Estimates, from a fitted model

Table. ML-estimated bandgap [eV].
AgY(Ti$_2$O$_5$)$_2$: 2.75
Y$_2$ZnS$_4$: 2.78
Ag$_2$ZnSiTe$_{2.4}$Se$_{1.6}$ (No. 82): 1.77
ZnO$_{0.96}$S$_{0.04}$: 3.18
Hf$_2$Nb$_4$N$_2$O$_{11}$: 2.39
As$_2$Be$_2$Na$_{11}$Sb$_3$: 1.29
CsFe(SeO$_3$)$_2$: 2.68
BaSn$_{1.13}$Sb$_{0.0001}$O$_{2.8699}$ (No. 221): 2.63
CuSe$_2$O$_7$: 3.22
Bi$_2$O$_{0.3}$Se$_{2.7}$: 0.44
Cu$_{1.7}$Ag$_{0.3}$ZnSnSe$_4$: 1.00
Ga$_{1.66}$Fe$_{0.34}$O$_3$: 3.05
Sr$_3$Sc$_2$Zn$_2$Se$_2$O$_5$: 3.16
Li$_2$Ca$_{0.8}$Sr$_{0.2}$SiO$_4$: 7.35
Sc$_2$PAsO$_8$: 6.04
In2FeTe4: 0.92
K$_{0.9}$Tl$_{0.1}$SbTe$_2$: 0.70
Gd$_4$GaSi$_{0.05}$Sb$_{0.95}$S$_9$: 2.35
Ti3YN5: 0.96
Ir0.6566Rh0.0134Se2: 0.63
ErAgS$_{1.76}$O$_{0.24}$: 2.36
Ba$_2$LaGaTe$_5$: 1.15
Ca$_3$S$_3$ClO$_8$: 5.72
Tl$_3$PS$_3$: 2.02